Estimated by a model fitted to DFT

1. cubic Mg$_2$Sn (110)/1:2 ordered perovskite Ba$_3$MgNb$_2$O$_9$ (11$\bar{2}$0) junction: ML-r2SCAN+rVV10 work of separation 0.97 J/m²
2. fcc Cu (111)/trigonal MgAl$_2$C$_2$ (0001) junction: ML-r2SCAN+rVV10 (remark: this method failed a lab check: work of separation) work of separation 2.03 J/m²
3. cubic SnF$_3$ (100)/cubic InP (100) junction: ML-r2SCAN+rVV10 work of separation 0.68 J/m²
4. L21 Co$_2$FeSi (110)/β-ZrMo$_2$O$_8$ (001) junction: ML-r2SCAN+rVV10 (remark: this method failed a lab check: work of separation) work of separation 1.72 J/m²
5. AlB2-type YbSi$_2$ (11$\bar{2}$0)/hexagonal Hf$_2$S (10$\bar{1}$2) junction: ML-r2SCAN+rVV10 work of separation 2.48 J/m²
6. mullite-type Bi$_2$Al$_4$O$_9$ (001)/tetragonal KrF$_2$ (101) junction: ML-r2SCAN+rVV10 work of separation 0.24 J/m²
7. D03 Fe$_3$Si (110)/L12 VRh$_3$ (100) junction: ML-r2SCAN+rVV10 work of separation 5.13 J/m²
8. tetragonal CoPt (101)/tetragonal CuInS$_2$ (101) junction: ML-r2SCAN+rVV10 (remark: this method failed a lab check: work of separation) work of separation 1.81 J/m²